Learned estimates of DFT results for possibly hypothetical materials (not calculations).

At the ML-r2SCAN+rVV10 level, a neutral S-site vacancy (V_S) in orthorhombic AgBHg2S4 (Pmn21) (S-rich) shows a formation energy of 1.34 eV.

According to ML-r2SCAN with HSE06 band edges, Dy on Na's site in NaLaSe2 (C2/m) (in the growth that favours it most) (remark: further charges may be stable) has a formation energy for E_F in the middle of the band gap of -1.58 eV.

According to ML-r2SCAN with HSE06's shift, amorphous Ge55Sb15Se22La8 (remark: a learned potential made the glass; this method failed a lab check) has an estimated Tauc optical gap of 0.53 eV.

At the ML-hybrid DFT (HSE06) level, K2TlF3 (C2/m) shows an estimated bandgap of 5.01 eV.

According to ML-DFT (r2SCAN), La5Rh3Hf2 (I213) has a Drude plasma frequency of 1.72 eV.

At the ML-hybrid DFT (HSE06) level, monoclinic CuSbSe3Sn (P21/m) shows an ε_inf of 17.8.

According to ML-r2SCAN with HSE06 band edges, a Li dopant on a Sr site (Li_Sr) in cubic Cd3S4Sr (P-43m) (remark: further charges may be stable) has a (0/-) defect level above the top of the valence band of 0.59 eV.

At the ML-DD-RSH-CAM level, Se on Hg's site in CdHgSe2 (P-4m2) (remark: further charges may be stable) shows a (+/0) defect level above the top of the valence band of 0.42 eV.